These calculated values have been blurred a little, so none is exact

approximate HSE06 predicts that N on the O sublattice with substitutional N on the O site as its nearest neighbour in monoclinic HfO2 has a +1/-2 thermodynamic level (from VBM) of 2.96 eV.